# Predictions of a model fitted to DFT for real and hypothetical materials

According to ML-DFT-r2SCAN, Sc₄Ca₃O₉(111̄) surface (C2/m) has a valence band maximum below the vacuum level of 5.35 eV.

According to ML-DFT-r2SCAN, YGa₆ in contact with GaP(100) has an interfacial energy of 0.26 J m-2.

According to ML-r2SCANh, ordered Mg₀.₄Cd₀.₆Se (P4̄2₁m) has a static relative permittivity of 8.2.

According to ML-r2SCAN+rVV10, amorphous Ga53Se24Zn23 (remark: a learned potential made the glass) has a formation energy relative to the pure elements of -0.21 eV per atom.

At the ML-DFT-r2SCAN level, Ag₃In₄Li₆P₃S₁₈ (Pm) shows an average electron effective mass of 0.48 m_0.

According to ML-r2SCAN+rVV10, amorphous Cu62Pd38 oxide (remark: a learned potential made the glass) has a gravimetric density of 6.06 g/cm3.

According to ML-r2SCAN+rVV10, Si₄₅Se₃₅Te₁₅P₅ glass (remark: a learned potential made the glass) has a formation energy relative to the pure elements of -0.15 eV per atom.

At the ML-DFT-r2SCAN level, the a-SiO₂/a-HfO₂ interface with Cs–Ta oxide interlayer (cation ratio 50:50) (remark: a learned potential made the glass; this method failed a lab check; the HfO2 is largely crystalline) shows a threshold voltage shift of -1.194 V.

According to ML-DFT-HSE06, titanium(IV) oxide(111) surface (Pbcn) (from the bulk band edges) has a valence band maximum below the vacuum level of 8.20 eV.

At the ML-r2SCAN+rVV10 level, the NiAl(110)/brookite-type TiO₂(001) interface (remark: this method failed a lab check) shows an interfacial work of separation of 1.12 J m-2.

According to ML-r2SCAN+U, AlFeMgO₄ (Imma) (temperature: 300 K) has a κ_lat without phonon-isotope scattering of 26.9 W m-1 K-1.

According to ML-DFT-r2SCAN, amorphous SiO2/HfO2 with an oxide layer of 50% Eu and 50% Sc (remark: a learned potential made the glass; this method failed a lab check; the HfO2 is largely crystalline) has a threshold voltage shift of -0.275 V.

According to ML-HSE06 with spin–orbit coupling, an In₀.₅₆₂₅Ga₀.₄₃₇₅As₀.₈₇₅P₀.₁₂₅/InₓAl₁₋ₓAs (x = 0.9375) heterostructure, coherently strained to (001)-oriented InP (remark: this method failed a lab check) has a barrier height for electrons going from In₀.₅₆₂₅Ga₀.₄₃₇₅As₀.₈₇₅P₀.₁₂₅ to In₀.₉₃₇₅Al₀.₀₆₂₅As of -0.12 eV.

At the ML-HSE06 with spin–orbit coupling level, a Hg₀.₃₁₂₅Zn₀.₄₃₇₅Cd₀.₂₅Se₀.₆₂₅Te₀.₃₇₅/GaAs₁₋ₓSbₓ (x = 0.5) heterostructure, coherently strained to (001)-oriented InP (remark: this method failed a lab check) shows a barrier height for electrons going from Hg₀.₃₁₂₅Zn₀.₄₃₇₅Cd₀.₂₅Se₀.₆₂₅Te₀.₃₇₅ to GaAs₀.₅Sb₀.₅ of 0.41 eV.

According to ML-DFT-HSE06, SnGa₂O₃ (C2/m) has a predicted band gap E_g of 0.00 eV.

According to ML-r2SCAN+rVV10, BaIr2F12 (P-1) has a hole eff. mass of 30.7 m_0.

According to ML-DFT-r2SCAN, Fe₇Zn₂MnSrO₁₅ (Pm) (temperature: 300 K) has a κ_lat without phonon-isotope scattering of 5.0 W m-1 K-1.

According to ML-r2SCAN on a learned potential's paths, migration of the copper vacancy in CuErMnTe₂S (Cmcm) (ion charge: 1, path: the easiest) has a migration barrier of 0.62 eV.

At the ML-DFT-r2SCAN level, Zr₄IrRh₃Ca₂ (P4̄m2) shows a ΔH_f of -0.67 eV per atom.

At the ML-DFT-r2SCAN level, B₀.₈₄Ga₀.₁₆O₀.₆N₀.₆ glass (remark: a learned potential made the glass) shows a DC dielectric constant of 5.60.

At the ML model of a learned potential level, amorphous Si57Mg43 oxynitride with 40% N shows a specific mass of 2.79 g/cm3.

At the ML-DFT-PBEsol level, Pd₂SrCsSe₂O (P6₃mc) shows a shear modulus μ of 16.9 GPa.

At the ML-DFT-HSE06 level, K₆RbCs₂P₃ (Pmmn) shows a predicted band gap E_g of 1.10 eV.

At the ML-DFT-r2SCAN level, a neutral N vacancy in Zr2MnNi2N3 (P31m) (N-rich) shows a formation energy of 1.78 eV.

At the ML-r2SCAN+rVV10 level, VNaP₂S₆(110) surface (Fdd2) shows a valence band maximum below the vacuum level of 5.75 eV.

At the ML-DFT-r2SCAN level, TaAuNi₂O₆(121̄) surface (P2₁/m) shows a valence band maximum below the vacuum level of 6.32 eV.

According to ML-r2SCAN+rVV10, the (100) surface of Ca4SbAsO (I4mm) has a specific surface energy of 0.96 J m-2.

At the ML-r2SCAN+rVV10 level, RhSi₃P₂(101̄) surface (P1) shows a valence band maximum below the vacuum level of 5.15 eV.

According to ML-HSE06 with spin–orbit coupling, a GaSb/InAs₁₋ₓPₓ (x = 0.875) heterostructure, coherently strained to (001)-oriented InP (remark: this method failed a lab check) has a barrier height for holes going from GaSb to InAs₀.₁₂₅P₀.₈₇₅ of 1.19 eV.

At the ML-DFT-HSE06 level, Np₆Th₂SiO₂₁ (I4mm) shows a predicted band gap E_g of 2.53 eV.

At the ML-DFT-r2SCAN level, ZnMg₃CsP₃ (P2₁) shows a static relative permittivity of 13.0.

At the ML-DFT-r2SCAN level, LaAlS3 (Pnma) shows an average electron effective mass of 0.61 m_0.